Q: What does ML-r2SCAN give for Au₄Cu₆Pt₈Ru₉ (Cm)?
A: The calculated density is 16 g/cm³.

Task: estimate the ML-r2SCAN result for RuMg₂Gd₂ (I4/mmm).
Answer: calculated density 6.3 g/cm³

Task: estimate the ML-r2SCAN result for Cu₂Ta (P6₃/mmc).
Answer: calculated density 13 g/cm³

Q: What does ML-r2SCAN+U give for CuCr₃MnMg₃Y₇O₂₂ (P1̄)?
A: The calculated density is 5.4 g/cm³.

Task: estimate the ML-r2SCAN result for YIn4 (Imma).
Answer: calculated density 7.3 g/cm³

Task: estimate the ML-r2SCAN result for Al₂Pd₇Hf (I4/mmm).
Answer: calculated density 10 g/cm³

Q: What does ML-r2SCAN give for Ba₃N₄Ga₄ (I4̄2m)?
A: The calculated density is 5.6 g/cm³.

Q: What does ML-r2SCAN give for Pt₃OsCuZn₂ (C2)?
A: The calculated density is 16 g/cm³.

Q: What does ML-r2SCANh give for W₇HfThSr₂₃O₄₈ (P1̄)?
A: The calculated density is 6.3 g/cm³.

Q: What does ML-r2SCAN+U+rVV10 give for NiSrCl4 (P4/mmm)?
A: The calculated density is 3.3 g/cm³.

Q: What does ML-HSE06+D3 give for B₁₇PN₁₈ (P3m1)?
A: The calculated density is 2.9 g/cm³.

Task: estimate the ML-r2SCAN+rVV10 result for Y4NBr3Cl2 (C2/m).
Answer: calculated density 4.7 g/cm³